Estimates, from a fitted model

Columns: ML-estimated band gap [electron volts]; ML-estimated Debye temperature [K]
BaYCu₀.₈₅Ag₀.₁₅S₃ is 2.40 280
Na2 S7 Sb4 is 1.83 195
FeC2N2O2 is 3.38 354
Ba0.3Sr0.7Mg2N2 is 2.61 501
Ba1 Br4 H1 La1 is 5.02 177
Bi1 Na1 O1 Se1 is 1.09 213
ScCuPdS3 is 1.01 281
PrAlTeS6 is 2.09 244
cesium aluminum sulfide (CsAlS₂) is 4.70 187
Ba₅In₁.₂Al₂.₈Te₄S₇ is 2.45 202
Cl1 H4 K1 O2 is 6.77 288
Ga2 Ge1 Na2 Se6 is 2.57 189
TcO3F0.97Cl0.03 is 2.90 243
R3 Na₂Ti₀.₈₅Re₀.₁₅TeO₆ is 2.76 485
SnSe₀.₁₂Te₁.₈₈ is 0.46 158
Lu₀.₃₄Tm₀.₆₆AsO₄ is 5.54 430
Mg2ZnS3 is 4.31 356
calcium indium silver selenide (Ca₄InAgSe₆) is 2.21 237
PrAl3S6 is 2.89 341
gallium aluminum phosphide (Ga₀.₉₈Al₀.₀₂P) is 2.27 442
Fe₀.₉₇Mn₀.₀₃ZnMo₃O₈ is 1.18 451
Al12 Cr1 Dy1 O24 Sr3 is 4.80 557
Ir2Sn3Se2.99S0.01 is 0.44 265
Cu9 P8 S26 Sc3 is 2.11 274